Machine-learning estimates, not calculations

rutile GeO2 (P42/mnm), W on Ge's site next to interstitial Ge by ML-estimated hybrid DFT (HSE06) => complex binding energy ((W_{Ge}-Ge_{i})•••• from W_{Ge}•• + Ge_{i}••, positive if bound) -0.41 eV
α-quartz SiO2 (P3221), P on Si's site next to interstitial Cu by ML-hybrid DFT (HSE06) => complex binding energy (Fermi level in the middle of the gap, positive if bound) -1.2 eV
β-Ga2O3 (C2/m), Li on Ga's site next to Si on O's site by ML-predicted hybrid DFT (HSE06) => complex binding energy (neutral pair from neutral constituents, positive if bound) 4.67 eV
GaN (gallium nitride), B-Sb pair (B_{Ga}–Sb_{Ga}) by surrogate hybrid DFT (HSE06) => complex binding energy ((B_{Ga}-Sb_{Ga})•• from B_{Ga}× + Sb_{Ga}••, positive if bound) 0.17 eV
monoclinic HfO2 (P21/c), W on Hf's site next to interstitial Cr by ML-hybrid DFT (HSE06) => complex binding energy ((W_{Hf}-Cr_{i})•••• from W_{Hf}•• + Cr_{i}••, positive if bound) -0.55 eV
MgO (Fm-3m), C on O's site next to Ca on Mg's site by ML-estimated hybrid DFT (HSE06) => complex binding energy ((C_{O}-Ca_{Mg})× from C_{O}× + Ca_{Mg}×, positive if bound) 0.1 eV
alpha-alumina (R-3c), Fe-Y pair (Fe_{Al}–Y_{Al}) by ML-predicted hybrid DFT (HSE06) => complex binding energy (Fermi level at the valence band maximum, positive if bound) -0.14 eV
wurtzite beryllium oxide, H-Na pair (H_{i}–Na_{i}) by ML-estimated hybrid DFT (HSE06) => complex binding energy ((H_{i}-Na_{i})•• from H_{i}• + Na_{i}•, positive if bound) -0.66 eV
β-silicon nitride (P63/m), La-vacancy pair (La_{Si}–v_{Si}) by surrogate hybrid DFT (HSE06) => complex binding energy ((La_{Si}-v_{Si})× from La_{Si}× + v_{Si}×, positive if bound) 3.19 eV
Si2N2O (disilicon dinitride oxide) (Cmc21), P-Ta pair (P_{Si}–Ta_{Si}) by estimated hybrid DFT (HSE06) => complex binding energy (neutral pair from neutral constituents, positive if bound) 2.35 eV
m-zirconia, Cl-Lu pair (Cl_{O}–Lu_{Zr}) by estimated hybrid DFT (HSE06) => complex binding energy ((Cl_{O}-Lu_{Zr})× from Cl_{O}• + Lu_{Zr}′, positive if bound) 0.48 eV
α-tin monoxide (P4/nmm), Ga-Sr pair (Ga_{Sn}–Sr_{Sn}) by ML-hybrid DFT (HSE06) => complex binding energy ((Ga_{Sn}-Sr_{Sn})′ from Ga_{Sn}′ + Sr_{Sn}×, positive if bound) 0.13 eV
AlAs (aluminum arsenide), vacancy-O pair (v_{As}–O_{i}) by estimated hybrid DFT (HSE06) => complex binding energy (neutral pair from neutral constituents, positive if bound) 1.51 eV
ordered Hf0.5Zr0.5O2 (Pc), Na-W pair (Na_{Hf}–W_{Hf}), an ordered alloy by estimated hybrid DFT (HSE06) => complex binding energy (Fermi level at the conduction band minimum, positive if bound) -1.34 eV
BN (boron nitride) (F-43m), F-Se pair (F_{N}–Se_{N}) by ML-predicted hybrid DFT (HSE06) => complex binding energy ((F_{N}-Se_{N})• from F_{N}× + Se_{N}•, positive if bound) 0.92 eV
GaP (gallium phosphide), Cd-Hf pair (Cd_{Ga}–Hf_{Ga}) by estimated hybrid DFT (HSE06) => complex binding energy ((Cd_{Ga}-Hf_{Ga})× from Cd_{Ga}′ + Hf_{Ga}•, positive if bound) 0.39 eV